Estimates, from a fitted model

Columns: ML-estimated highest optical mode frequency [cm⁻¹]; ML-estimated modulus of compression [GPa]; ML-estimated energy of formation [eV/at.]; ML-estimated mean atomic volume [Å³]
Al0.85Ga0.15B2 980 170 -0.10 8.77
Fe0.3Ga0.7AlF6 710 45 -3.33 11.61
Ce5Co3Cl 280 44 -0.60 23.6
HfTiAs 310 140 -0.98 17.36
O26ReTe6Zr3 970 68 -1.82 13.74
Mo0.86Sb0.14S2 490 53 -0.81 18.77
Cd3P2Se8 450 33 -0.42 25.9
Sr2MgPb2W2O11 870 110 -2.42 13.32
BaAgP2 330 52 -0.70 23.9
RbLaCr2O8 960 51 -2.35 15.65
Ba2SrTeO6 750 110 -2.66 15.84
Ba2NiTeS6 420 38 -1.14 24.9
Fe0.04Mn2.96Ge 270 74 -0.15 13.34
Zn0.15Cd0.85Cr2O4 670 200 -2.15 11.17
IrSn0.14Se1.86 260 110 -0.41 19.79
CaAlGeH 1200 49 -0.50 18.08
Zr2Hg3Au6Se16 270 35 -0.37 24.8
CsK3(PbO3)2 560 46 -1.42 18.88
Bi2Se1.88Te1.12 160 42 -0.24 30.3
CoAl4Bi2O10 890 120 -2.54 11.96
Pb3Nb2ZnO9 800 110 -2.10 13.55
Ba2CdTeS6 (P21/c, No. 14) 380 38 -1.17 26.8
V2PdS5 450 52 -0.84 17.22
H8N2Cl2O2F16 2600 11 -1.05 11.40
Ca2SnN2 660 75 -0.85 17.62
VTi7 280 100 0.01 17.11
Pb2SrTeO6 710 100 -1.70 15.06
Ni0.0335Rh0.6365Se2 270 90 -0.43 19.54
PN 960 59 -0.02 13.00
Hf0.8Al0.2N1.15 710 240 -1.85 11.32
CaEu2NiO5 630 140 -2.90 12.66
Bi5TlS8 290 40 -0.34 25.8